Estimates for ideal, clean interfaces

According to ML-predicted r2SCAN+rVV10, hafnium carbide (100) (Fm-3m)/YGe (010) (Cmcm) has a work of separation per unit area of 1.7 J m-2.